| crystal | symmetry | theory | result |
|---|---|---|---|
| Cs2Sn(TeO4)(TeO3) | P3m1 | ML-DFT (r2SCAN) | energy of formation -1.51 eV/atom |
| Li2CaSnS4 | I-42m | an ML model of an optimally tuned hybrid with spin-orbit coupling | estimated band gap 4.24 eV |